In place of calculations or measurements, all entries below give a machine-learned model's estimate of what the named method would yield. Some random noise has been added.

The ML-predicted HSE06 functional places the association energy (energy released on pairing, with all species neutral) for a defect pair in monolayer MoSe2 with a single Zr adatom next to an added vanadium atom on top of the layer at about 2.06 eV.
Turning to Bi substituting for Ga immediately neighbouring O substituting for N in GaN (P63mc), the ML-predicted HSE06 pair binding strength (energy by which the neutral pair lies below its separate neutral constituents) amounts to 1.42 eV.
ML-predicted HSE06 puts the pair stabilization energy (energy saved by combining two neutral defects into a neutral complex) for an empty O lattice site with Si at a site normally held by O as its nearest neighbour in La2O3 at 2.80 eV.
As for the As_O substitutional defect next to interstitial Al in rhombohedral LaAlO3, the pair stabilization energy (energy saved by combining two neutral defects into a neutral complex) with ML-predicted HSE06 comes out at 4.55 eV.
The entry for a pair of adjacent defects in crystalline InGaZnO4, with Ga and Zn ordered in rows comprising the Zr interstitial and an interstitial Zn atom records the ML-predicted HSE06 binding energy (neutral pair relative to its separate neutral parts, positive if bound) as -0.75 eV.
Applied to a defect pair in bulk 2H-WS2 with interstitial Hf next to substitutional Te on the S site, ML-predicted HSE06 gives the pairing energy (isolated neutral defects minus neutral pair, positive if bound) as 0.35 eV.
With ML-predicted HSE06, the pair binding energy (energy of the isolated neutral defects minus that of the neutral pair) for interstitial Al next to Au at a site normally held by La in LaAlO3 is about 7.45 eV.
